Properties predicted by machine learning for possibly hypothetical materials (not simulated directly).

Calculations on the orthorhombic ordered NiGe₀.₅Si₀.₅ (001) surface (space group Pmmn, No. 59) with ML-r²SCAN yield an E_ads(O) from r2SCAN of 0.52 eV. Calculations on the hexagonal Hf₃HgC₂ (101̄0) surface (space group P6₃/mmc, No. 194) with an ML model of the study of adsorption in HSE06 (starting from r2SCAN's structures) yield an E_ads(H) from HSE06 of -1.04 eV. Calculations on the hexagonal Hf₈In₄N₅ (0001) surface (space group P6̄m2, No. 187) with an ML model of the study of adsorption in HSE06+D4 (starting from r2SCAN+rVV10's structures) yield a hydrogen adsorption energy E_ads at the HSE06-D4 level of -0.03 eV. Calculations on the (100) surface of MgAl2O4 (space group Fd-3m) with ML-RPBE yield a DFT (RPBE) adsorption energy for N* of 2.56 eV. With ML-RPBE, we obtain for the triclinic Rh₄AlGeAs₂ (100) surface (space group P1, No. 1) a DFT (RPBE) adsorption energy for H* of -0.03 eV. With ML-RPBE, we obtain for the tetragonal RaZrSb₂P₂ (110) surface (space group P4mm, No. 99) a DFT (RPBE) adsorption energy for N* of 0.09 eV. Calculations on the rhombohedral V₄Bi₂TeSe₅S₇ (112̄9) surface (space group R3, No. 146) with an ML model of the study of adsorption in HSE06 (starting from r2SCAN+D4's structures) yield an energy of adsorption of CO from the Heyd–Scuseria–Ernzerhof (HSE06) functional of -0.55 eV. Calculations on the monoclinic Zr₃NiGe₃ (201̄) surface (space group C2/m, No. 12) with an ML model of the study of adsorption in HSE06 (starting from r2SCAN's structures) yield an E_ads(O) from HSE06 of -1.46 eV. With ML-RPBE, we obtain for the monoclinic Mn₁₅Al₁₂Si₁₀Sn₈ (111̄) surface (space group C2, No. 5) a DFT (RPBE) adsorption energy for N* of -0.59 eV. With an ML model of the study of adsorption in HSE06+D4 (starting from r2SCAN's structures), we obtain for the tetragonal TiRh₅Ga₄ (001) surface (space group P4/mmm, No. 123) a carbon adsorption energy E_ads at the HSE06-D4 level of 2.98 eV. Calculations on the hexagonal NbPd₃ (112̄0) surface (space group P6₃/mmc, No. 194) with ML-RPBE yield a CO adsorption energy (RPBE) of -1.23 eV. Calculations on the tetragonal DyMg₄Si₄ (100) surface (space group I422, No. 97) with ML-RPBE yield a DFT (RPBE) adsorption energy for C* of 2.51 eV. Calculations on the orthorhombic Sc₂PdSb (112) surface (space group Cmcm, No. 63) with an ML model of the study of adsorption in HSE06+D4 (starting from r2SCAN's structures) yield an oxygen adsorption energy E_ads at the HSE06-D4 level of -2.49 eV. Calculations on the orthorhombic GdCoRh₂ (100) surface (space group Cmcm, No. 63) with ML-r²SCAN yield an E_ads(F) from r2SCAN of -2.04 eV. Calculations on the orthorhombic Cu₂MnTe₄ (110) surface (space group Imma, No. 74) with ML-r²SCAN yield an E_ads(H) from r2SCAN of 0.17 eV. With ML-RPBE, we obtain for the orthorhombic Hg₃O (112) surface (space group Cmcm, No. 63) a DFT (RPBE) adsorption energy for O* of 2.65 eV. With an ML model of the study of adsorption in HSE06 (starting from r2SCAN's structures), we obtain for the (110) surface plane of cubic gallium(III) telluride (Ga₂Te₃) (space group Fm3̄m, No. 225) an E_ads(N) from HSE06 of 1.64 eV. Calculations on the monoclinic OsRu₂ (110) surface (space group P2₁/c, No. 14) with ML-RPBE yield a DFT (RPBE) adsorption energy for N* of -0.94 eV. Calculations on the rhombohedral Cs₃LaC₁₈ (011̄2) surface (space group R3̄, No. 148) with an ML model of the study of adsorption in HSE06+D4 (starting from r2SCAN's structures) yield an energy of adsorption of CO from the D4-corrected HSE06 hybrid functional of -0.97 eV. Calculations on the monoclinic HoCu₁₁Si (100) surface (space group C2/m, No. 12) with ML-BEEF-vdW, on RPBE's structures yield a ΔE_ads of H* (DFT, BEEF-vdW) of -0.38 eV. Calculations on the tetragonal Y₁₀Zn₆SnRh₆ (100) surface (space group I4̄, No. 82) with ML-RPBE yield an OH adsorption energy (RPBE) of -1.90 eV. Calculations on the rhombohedral AlZnSn₂SbSe₅ (112̄0) surface (space group R3m, No. 160) with ML-RPBE yield a DFT (RPBE) adsorption energy for S* of -0.07 eV. With an ML model of the study of adsorption in HSE06 (starting from r2SCAN+rVV10's structures), we obtain for the orthorhombic FrCuO (151) surface (space group Cmcm, No. 63) an energy of adsorption of CO from the Heyd–Scuseria–Ernzerhof (HSE06) functional of -0.68 eV. With an ML model of the study of adsorption in HSE06 (starting from r2SCAN's structures), we obtain for the (001) surface of BaSr2In3 (space group P4/mmm) an E_ads(H) from HSE06 of -0.31 eV. With ML-RPBE, we obtain for the (110) surface plane of cubic tantalum hemicarbide (Ta₂C) (space group Fd3̄m, No. 227) a DFT (RPBE) adsorption energy for C* of 0.69 eV. Calculations on the cubic Ru₂IrGa (110) surface (space group Fm3̄m, No. 225) with an ML model of the study of adsorption in HSE06+D4 (starting from r2SCAN's structures) yield a nitrogen adsorption energy E_ads at the HSE06-D4 level of -0.89 eV. With an ML model of the study of adsorption in HSE06 (starting from r2SCAN's structures), we obtain for the rhombohedral Pt₆AsGa (011̄8) surface (space group R3̄m, No. 166) an energy of adsorption of OH from the Heyd–Scuseria–Ernzerhof (HSE06) functional of 0.37 eV. With ML-r²SCAN, we obtain for the monoclinic Ti₃IrGa₂ (111) surface (space group C2/c, No. 15) an E_ads(H) from r2SCAN of -1.06 eV. With ML-RPBE, we obtain for the monoclinic Cu₂₉Be₃Zn₄ (111̄) surface (space group Cm, No. 8) an OH adsorption energy (RPBE) of -0.58 eV. Calculations on the (010) surface of Au2GeSeS2 (space group Cmc21) with ML-BEEF-vdW, on RPBE's structures yield a ΔE_ads of C* (DFT, BEEF-vdW) of 4.47 eV. With ML-RPBE, we obtain for the (111) surface of Zr2Np2TaTiGe3 (space group Cmmm) a CO adsorption energy (RPBE) of -2.43 eV. With an ML model of the study of adsorption in HSE06 (starting from r2SCAN's structures), we obtain for the orthorhombic LaNiAl₂ (130) surface (space group Cmmm, No. 65) an E_ads(Cl) from HSE06 of -2.33 eV.